compound	functional	remark	electron barrier from the first layer into the second [eV]
Ga0.6875In0.3125As/In0.375Al0.125Ga0.5As, coherently strained to (110)-oriented GaAs	ML-HSE06+SOC	this method failed a lab check	0.12